Predictions of a model fitted to DFT for possibly hypothetical materials (not calculations)

[ML-r2SCAN+rVV10 with HSE06 band edges] CuZn (110) in contact with NaF (001): Schottky barrier height for electrons = 4.11 eV
[ML-r2SCAN+rVV10 with HSE06 band edges] Mo (110) in contact with NaF (001): Schottky barrier height for electrons = 3.29 eV
[ML-r2SCAN+rVV10 with HSE06 band edges] Os (0001) in contact with BaO (110): Schottky barrier height for electrons = 0.90 eV
[ML-r2SCAN+rVV10 with HSE06 band edges] Bi(0001) on CaO(001) (rock salt structure): Schottky barrier height for electrons = 3.65 eV
[ML-r2SCAN+rVV10 with HSE06 band edges] CuZn (110) in contact with CaMoO4 (001): Schottky barrier height for electrons = 0.60 eV
[ML-r2SCAN+rVV10 with HSE06 band edges] Al3Sc (111) in contact with baddeleyite-structured ZrO2 (−111): Schottky barrier height for electrons = 1.15 eV
[ML-r2SCAN+rVV10 with HSE06 band edges] Ba (110) in contact with Sr-terminated SrHfO3 (010): Schottky barrier height for electrons = 1.09 eV
[ML-r2SCAN+rVV10 with HSE06 band edges] Bi(0001) on LaGaO3(120) (orthorhombic perovskite structure): Schottky barrier height for electrons = 2.37 eV
[ML-r2SCAN+rVV10 with HSE06 band edges] Y (0001) in contact with YTaO4 (−111): Schottky barrier height for electrons = 1.06 eV
[ML-r2SCAN+rVV10 with HSE06 band edges] Au (001) in contact with Li3PO4 (110): Schottky barrier height for electrons = 5.23 eV
[ML-r2SCAN+rVV10 with HSE06 band edges] RuAl (110) in contact with YTaO4 (−111): Schottky barrier height for electrons = 1.87 eV
[ML-r2SCAN+rVV10 with HSE06 band edges] Be (0001) in contact with HfSiO4 (100): Schottky barrier height for electrons = 2.62 eV
[ML-r2SCAN+rVV10 with HSE06 band edges] Ni (001) in contact with Li2CO3 (001): Schottky barrier height for electrons = 3.75 eV
[ML-r2SCAN+rVV10 with HSE06 band edges] V (110) in contact with β-gallia-structured Ga2O3 (010): Schottky barrier height for electrons = 0.40 eV
[ML-r2SCAN+rVV10 with HSE06 band edges] Os(0001) on C(001) (diamond structure): Schottky barrier height for electrons = 4.48 eV
[ML-r2SCAN+rVV10 with HSE06 band edges] Mo(110) on Si3N4(10−10) (α-silicon nitride structure): Schottky barrier height for electrons = 3.63 eV